Output of a DFT surrogate for known or invented materials

- C2/m Pt3Si(11-1) on Fd-3m C(100), fit 4: ML-r2SCAN+rVV10 with HSE06 band edges (remark: this method failed a lab check) n-SBH 4.49 eV
- La$_{4}$Ti$_{3}$O$_{12}$(10$\bar{1}$4) (R$\bar{3}$) on B(10$\bar{1}$1) (R$\bar{3}$m): ML-r2SCAN+rVV10 (remark: this method failed a lab check) ideal work of separation (W$_{sep}$) 2.50 J m-2
- cubic La$_{4}$FeLu$_{3}$O$_{12}$ (Im$\bar{3}$m): ML-r²SCAN shear modulus of elasticity 75 GPa
- AlCoF6 (R-3, rhombohedral): ML-HSE06 high-frequency dielectric constant 2.40
- RhIn on ZnO(0001): ML-r²SCAN interfacial energy 1.28 J m-2
- Al0.0625Ga0.9375Sb/InAs on GaSb(110): ML-HSE06 with spin–orbit coupling (remark: this method failed a lab check) conduction-band offset (second layer minus the first layer) -0.97 eV
- Pd(111) on Ta2C(0001) (anti-CdI2 structure): ML-r2SCAN+rVV10 (remark: this method failed a lab check) separation work 5.62 J m-2
- Ag2CeLa4 (Cmcm, orthorhombic), (130) slab: ML-r²SCAN E$_{surf}$ 0.77 J m-2